Estimated by a model fitted to DFT

ML-estimated r2SCAN+rVV10 predicts that Fm-3m ThGe(100) on Pm-3m Na3OCl(100) (remark: this method failed a lab check: work of separation) has a work of interfacial separation of 2.22 J/m2.
ML-estimated r2SCAN+rVV10 predicts that P4/mmm NbRu(101) on P-3m1 SiTe2(10-10) has a work of interfacial separation of 2.46 J/m2.
ML-estimated r2SCAN+rVV10 predicts that CrB-type NiB(010) on a CrB-type TaB(010) substrate has a work of interfacial separation of 4.74 J/m2.
ML-estimated r2SCAN+rVV10 predicts that fluorite-type PtIn2(110) on a monoclinic Ga4GeO8(001) substrate (remark: this method failed a lab check: work of separation) has a work of interfacial separation of 1.26 J/m2.
ML-estimated r2SCAN+rVV10 gives Pm-3m ThTe(110) on P42/mnm Ti2N(111) a work of interfacial separation of 2.39 J/m2.
ML-estimated r2SCAN+rVV10 predicts that rhombohedral HgIn(11-20) on a tetragonal MnF2(100) substrate (remark: this method failed a lab check: work of separation) has a work of interfacial separation of 0.45 J/m2.
ML-estimated r2SCAN+rVV10 predicts that CrB-type NiB(010) on a rhombohedral NaInSe2(10-14) substrate (remark: this method failed a lab check: work of separation) has a work of interfacial separation of 0.74 J/m2.
ML-estimated r2SCAN+rVV10 predicts that cubic SrHg(100) on a trigonal SiTe2(0001) substrate has a work of interfacial separation of 1.82 J/m2.
ML-estimated r2SCAN+rVV10 predicts that columbite CaNb2O6(100) on a hexagonal GaN(11-20) substrate has a work of interfacial separation of 1 J/m2.
ML-estimated r2SCAN+rVV10 gives tetragonal SrMoO4(001) on a cubic MgS(100) substrate a work of interfacial separation of 0.96 J/m2.
ML-estimated r2SCAN+rVV10 gives tetragonal CoGa3(100) on a cubic YSe(100) substrate a work of interfacial separation of 1.55 J/m2.
ML-estimated r2SCAN+rVV10 gives cubic ZrMo2(100) on a rhombohedral InF3(10-14) substrate (remark: this method failed a lab check: work of separation) a work of interfacial separation of 3.33 J/m2.
ML-estimated r2SCAN+rVV10 predicts that a Ce(111) coating on FeSi-structured RhSi(001) (remark: this method has passed no lab check, and failed one on pairs that react) has a work of separation (WoS) of 3.08 J/m2.
ML-estimated r2SCAN+rVV10 predicts that I41/a SrMoO4(001) on Fm-3m TbN(100) has a work of interfacial separation of 0.91 J/m2.
ML-estimated r2SCAN+rVV10 predicts that bcc V(100) on a tetragonal Mo5Si3(100) substrate has a work of interfacial separation of 4.88 J/m2.
ML-estimated r2SCAN+rVV10 predicts that Os(0001) on CaMoO4(001) (scheelite structure) (remark: this method failed a lab check: a work of adhesion's change between two substrates) has a work of separation (WoS) of 0.95 J/m2.
ML-estimated r2SCAN+rVV10 gives a Pd(001) coating on C49-structured ZrSi2(001) (remark: this method has passed no lab check, and failed one on pairs that react) a work of separation (WoS) of 4.31 J/m2.
ML-estimated r2SCAN+rVV10 gives monoclinic TaS3(10-2) on a D0a TaNi3(100) substrate a work of interfacial separation of 2.08 J/m2.
ML-estimated r2SCAN+rVV10 gives a Ca(001) coating on MnP-structured NiGe(210) (remark: this method has passed no lab check, and failed one on pairs that react) a work of separation (WoS) of 2.25 J/m2.
ML-estimated r2SCAN+rVV10 gives trigonal Ta2C(0001) on a hexagonal CaIn2P2(0001) substrate (remark: this method failed a lab check: work of separation) a work of interfacial separation of 2.69 J/m2.
ML-estimated r2SCAN+rVV10 predicts that hexagonal Ta5N6(0001) on a rhombohedral NiCl2(0001) substrate (remark: this method failed a lab check: work of separation) has a work of interfacial separation of 0.89 J/m2.
ML-estimated r2SCAN+rVV10 predicts that bcc V(110) on an orthorhombic Cu2GeTe3(121) substrate has a work of interfacial separation of 2.75 J/m2.
ML-estimated r2SCAN+rVV10 predicts that a Pd(001) coating on B-terminated aluminium diboride-structured ScB2(0001) (remark: this method has passed no lab check, and failed one on pairs that react) has a work of separation (WoS) of 4.89 J/m2.
ML-estimated r2SCAN+rVV10 predicts that bcc Na(100) on an α-BaCu2S2(100) substrate (remark: this method failed a lab check: work of separation) has a work of interfacial separation of 1.08 J/m2.